Learned estimates of DFT results (not first-principles results)

We ran ML-HSE06 + spin-orbit coupling on InGaAs (6.25% In)/In0.1875Al0.0625Ga0.75As0.5P0.5, pseudomorphic on GaAs(110) (remark: this method failed a lab check) and found that its hole barrier from the first layer into the second is 0.27 eV.